Ta2C(01-11)/monoclinic Al2O3(100) interface
functional: ML-r²SCAN+rVV10
remark: this method failed a lab check
work of separation per unit area: 1.00 J/m^2

GaSiTe3 bilayer
functional: ML-r²SCAN+rVV10
remark: this method failed a lab check
separation energy per unit area: 0.271 J/m^2

Hf2Li4O5 (P1)
functional: ML-r2SCAN
modulus of rigidity: 79 GPa

BaF4Ra (Fm-3m)
functional: ML-r2SCAN
remark: without LO-TO splitting
highest Γ-point phonon frequency: 286 cm-1

amorphous Si49Sc39Y12 oxynitride with 18% N
functional: an ML model of a learned potential
mass density ρm: 3.38 g/cc

Mg(0001) on N-ended MoN(11−20) (δ-MoN structure)
functional: ML-r²SCAN+rVV10
remark: this method failed a lab check
interface separation energy: 1.76 J/m^2

Mg2InSn3 (P4/mmm)
functional: ML-r2SCAN
room-temperature resistivity: 14.7 micro-ohm cm

Co4Ru2Te3 (I-4m2)
functional: ML-r2SCAN
modulus of rigidity: 33.0 GPa

BaCeCrN4 (P21/m)
functional: ML-r2SCAN
ΔEf: -1.11 eV per atom

SiO2/HfO2 (amorphous, oxide dipole layer with Nd/Tm = 50/50, Nd + Tm dose: 3.6×10¹⁴ atoms/cm²)
functional: ML-r2SCAN
remark: a learned potential made the glass; this method failed a lab check; the HfO2 is largely crystalline
threshold voltage shift: -0.423 V

Ca3In2Sb2O9 (P21/m), (12-2) surface
functional: ML-r2SCAN
ionisation energy: 5.01 eV

amorphous Ni87Al13 oxynitride with 81% N
functional: ML-r²SCAN+rVV10
remark: a learned potential made the glass
formation energy per atom (E_form): -0.22 eV per atom

MoNi2O12Sr4Te (P-4)
functional: ML-r²SCAN+U
average electron effective mass: 2.8 m_0

AlAs/InP0.4375As0.5625 (substrate: InAs0.5P0.5(001))
functional: ML-HSE06+SOC
remark: this method failed a lab check
VBM of AlAs relative to InAs0.5625P0.4375: -0.13 eV

Ag6NiTi10Zn3 (P6/mmm)
functional: ML-r2SCAN
ΔEf: -0.05 eV per atom

Y (I-43m), dilute Rh solute
functional: ML-r2SCAN
dissolution energy from the elemental solute: -1.06 eV

BiF5Sn (0 1 0) (Cc), from the bulk band edges
functional: ML-r²SCAN+rVV10
ionisation energy: 6.69 eV

CsCuGe4K2 (P-421c)
functional: ML-r2SCAN
remark: without LO-TO splitting
highest Γ-point phonon frequency: 277 cm-1

Cd in Ta at 600 K
functional: ML-r2SCAN
Gibbs energy of GB segregation: -0.42 eV

monoclinic Ga2O3(100) covered by YN(100), fit 2
functional: ML-r²SCAN+rVV10 with HSE06 band edges
VBM of YN relative to Ga2O3: 3.16 eV

HgRb2Te2 (Ibam)
functional: ML-r²SCAN+rVV10
modulus of rigidity: 6.6 GPa

Sb2Se3 bilayer
functional: ML-r²SCAN+rVV10
remark: this method failed a lab check
separation energy per unit area: 0.302 J/m^2

Al2GeIr4KNi (P4/nmm)
functional: ML-r2SCAN
K0: 70 GPa

1L WSSe (S side down) on a Zr(0001) electrode
functional: ML-r²SCAN+rVV10
Wad (unrelaxed): 2.68 J/m^2

Ca2Rh5Au2Bi (P4/mbm)
functional: ML-r2SCAN
K0: 130 GPa

H2MgSe4Sn (Pc), temperature: 300
functional: ML-r2SCAN
Tr(κL)/3 of the isotopically pure material at room temperature (BTE, r2SCAN functional): 1.88 W/m-K

MnSi on InP(110)
functional: ML-r2SCAN
interfacial energy per unit area (γ_int): 2.03 J/m^2

N2RbTc (Cmce), neutral vacant nitrogen site, nitrogen chemical potential at its upper limit
functional: ML-r2SCAN
formation enthalpy: 2.03 eV

melt-quenched amorphous Hf0.9Al0.05La0.05O1.593N0.238
functional: ML-r2SCAN
remark: a learned potential made the glass
static dielectric constant: 20.6

InGaAs2 with an a-Ca2Sc2O5 overlayer
functional: ML-r²SCAN with hybrid band edges
remark: a learned potential made the glass; this method failed a lab check
CBM of Ca2Sc2O5 relative to InGaAs2: 2.68 eV

Ba2Cu3Rh (Imm2), (112) surface
functional: ML-r2SCAN
E_surf: 0.66 J/m^2

NiO6Ta2 (2 1 0) (P42/mnm)
functional: ML-r2SCAN
ionisation energy: 7.04 eV